Surrogate-model predictions

Formula, Symmetry, Case, Method, Binding energy (positive = bound) for As_{N}• + Nᵢ• ⇌ (As_{N}–Nᵢ)•• [eV]
wurtzite AlN, P63mc, As on N's site next to interstitial N, ML-HSE06, 1.16